Estimated by a model fitted to DFT

GaSb (110) on HfSe3 (001)
functional: estimated r2SCAN+rVV10
work of separation: 0.22 J m-2

HoTe (100) on ZnF2 (100)
functional: estimated r2SCAN+rVV10
remark: this method failed a lab check: work of separation
work of separation: 1.21 J m-2

ErMg (100) on trigonal La2O3 (01-11)
functional: estimated r2SCAN+rVV10
remark: this method failed a lab check: work of separation
work of separation: 1.55 J m-2

Os (0001) on LaPd3 (111)
functional: estimated r2SCAN+rVV10
work of separation: 3.45 J m-2

Tb (10-10) on Cr3C2 (100)
functional: estimated r2SCAN+rVV10
work of separation: 3.93 J m-2

Sr3BiN (110) on B6As (10-11)
functional: estimated r2SCAN+rVV10
work of separation: 1.2 J m-2

Nb (110) on MgAu (111)
functional: estimated r2SCAN+rVV10
work of separation: 2.92 J m-2

PbZrO3 (001) on orthorhombic perovskite BaTiO3 (100)
functional: estimated r2SCAN+rVV10
work of separation: 2.5 J m-2

ThP (100) on FeSe2 (101)
functional: estimated r2SCAN+rVV10
remark: this method failed a lab check: work of separation
work of separation: 1.3 J m-2

NbSi2 (0001) on RbH (110)
functional: estimated r2SCAN+rVV10
remark: this method failed a lab check: work of separation
work of separation: 1.06 J m-2

ScCl3 (0001) on AgScO2 (0001)
functional: estimated r2SCAN+rVV10
work of separation: 0.48 J m-2

tetragonal YSi2 (001) on CaAg (111)
functional: estimated r2SCAN+rVV10
work of separation: 1.83 J m-2

P4/mmm CoPt(001) on F-43m CdTe(110)
functional: estimated r2SCAN+rVV10
remark: this method failed a lab check: work of separation
work of separation: 1.71 J m-2

P63/mmc Lu(10-10) on R-3m SrCeN2(10-14)
functional: estimated r2SCAN+rVV10
remark: this method failed a lab check: work of separation
work of separation: 1.87 J m-2

ZrSiSe (001) on TiAlN2 (001) [rock salt (100)]
functional: estimated r2SCAN+rVV10
work of separation: 1.19 J m-2

Pm-3m NbO(110) on I-42d CuInSe2(110)
functional: estimated r2SCAN+rVV10
remark: this method failed a lab check: work of separation
work of separation: 2.16 J m-2

ZrGe (110) on As (0001)
functional: estimated r2SCAN+rVV10
work of separation: 1.06 J m-2

Ru5Si3 (010) on MoP (10-11)
functional: estimated r2SCAN+rVV10
work of separation: 3.6 J m-2

I4/mcm W5Si3(110) on P63/mmc PtSn(10-10)
functional: estimated r2SCAN+rVV10
work of separation: 2.51 J m-2

Sc5Ge3 (0001) on TlInS2 (0001)
functional: estimated r2SCAN+rVV10
remark: this method failed a lab check: work of separation
work of separation: 1.53 J m-2

CsCl (100) on Ga2AsP (001) [zincblende (100)]
functional: estimated r2SCAN+rVV10
work of separation: 0.44 J m-2

Ru (0001) on SrV2O6 (001)
functional: estimated r2SCAN+rVV10
remark: this method failed a lab check: work of separation
work of separation: 1.54 J m-2

Au (111) in contact with TiAl-terminated Ti3AlC (111) (antiperovskite type)
functional: estimated r2SCAN+rVV10
remark: this method has passed no lab check, and failed one on pairs that react
work of separation: 3.47 J m-2

TaGe2 (10-10) on tetragonal MoO2 (001)
functional: estimated r2SCAN+rVV10
work of separation: 2.35 J m-2